Compound  Symmetry  System  Functional  Surface energy per unit area [J/m²]
PbNd2Si2Se8  Cc  (11-1) surface  ML-r²SCAN+rVV10  0.43
SnPt(1 0 1) slab  P4_2/m, #84  -  ML-r²SCAN+rVV10  1.14
Co16BC14N(-1 1 1) slab  P1, #1  -  ML-r²SCAN  1.75
Rh4La3CaSe14(1 0 1) slab  Pmna, #53  -  ML-r²SCAN  0.66
Zr2SrSb(1 0 2) slab  P4_2/mmc, #131  -  ML-PBEsol  0.93
Ga8Fe4Ti(0 0 1) slab  I4/mmm, #139  -  ML-r²SCAN  1.37
LiAg7Mg16In8Te32  I-42m  (101) surface  ML-r²SCAN  0.37
Hg2AuIr3Y2(0 4 1) slab  Cmmm, #65  -  ML-r²SCAN+rVV10  1.57